Learned estimates of DFT results for materials that may not exist (not first-principles results).

Fm-3m Ni(100) on I-42d AgAlS2(101); ML-r²SCAN+rVV10; interface dipole potential 0.0 eV
Ca2YMgTe4 (P2/m); ML-r²SCAN+rVV10; calculated density 4.9 g/cc
Bi2La2B6O15 (Cmmm, #65), at 300 K; ML-r²SCAN; thermal diffusivity α (lattice only) 1.2 mm²/s
TiZr3As2O14 (R3, #146); ML-r²SCAN; cell volume per atom 13 Å³ per atom